Rough figures, taken from calculations and perturbed at random.

Based on approximate hybrid DFT (HSE06), the E_bind for (B(Si)-V(N))^{0} from B(Si)^{-} + V(N)^{+} (positive if bound) for a defect pair of B substituting for Si and a N vacancy in sinoite (disilicon dinitride oxide) (remark: B_Si–v_N can rearrange into a lower defect; v_N can rearrange into a lower defect) is estimated at about 2.66 eV.
The approximate hybrid DFT (HSE06) charge-state transition level (0/−) referenced to the VBM for a defect pair of Ca substituting for Al and Ga substituting for Al in aluminium nitride is 1.01 eV.
If approximate r2SCAN+rVV10 with HSE06 band edges is used for a CoSi2(111) contact to 1L MoSSe (Se side down) (remark: this method failed a lab check: a barrier's change between two contacts, against spectra), the resulting hole injection barrier is 0.8 eV.
The table lists the approximate hybrid DFT (HSE06) E_bind for neutral pair from neutral constituents (positive if bound) for Ba on Hf's site next to N on O's site in monoclinic HfO2 (P21/c) (remark: Ba_Hf–N_O(0) has rearranged away from the named sites; the host may rearrange around Ba_Hf–N_O(0); the host may rearrange around Ba_Hf(0)) as about 2.4 eV.
The value we adopt for the approximate DFT (r2SCAN) rigid work of separation of a-ZrO2 with a crystalline Ti3MoN4 overlayer, interfacial oxygen 2 nm⁻² (remark: a learned potential made the glass) is about 4.06 J/m².
Note on Ti hopping between interstitial positions in zircon-type hafnium orthosilicate (I41/amd, q = +2, unpaired electrons: 2): migration barrier along [0 0 1] with approximate DFT (r2SCAN) is about 0.1 eV.
The migration barrier in all three dimensions obtained with approximate DFT (r2SCAN) for Au migration by the interstitial mechanism in MgO (Fm-3m, rock-salt, charge +1) is 0.5 eV.
For a system consisting of a defect pair of F substituting for O and F substituting for O in alpha-stannous oxide (P4/nmm), the approximate hybrid DFT (HSE06) E_bind for (F(O)-F(O))^{2+} from F(O)^{+} + F(O)^{+} (positive if bound) is about -0.02 eV.
For the Co Σ11(113) GB with S substituted at its most open site, the approximate DFT (r2SCAN) grain boundary segregation energy per defect is -1.05 eV.
Applied to Ca on La's site next to interstitial H in rhombohedral LaAlO3 (R-3c), approximate hybrid DFT (HSE06) gives the charge-state transition level (+/0) under the CBM as 5.3 eV.
For a defect pair of Zr substituting for Y and Zr substituting for Y in C-type yttrium(III) oxide, the approximate hybrid DFT (HSE06) charge-state transition level (−/2−) referenced to the VBM is 5.7 eV.
If you need the migration barrier in all three dimensions for Fe hopping between interstitial positions in diamond-cubic carbon (Fd-3m, q = 0, unpaired electrons: 2), approximate DFT (r2SCAN) gives about 1.3 eV.
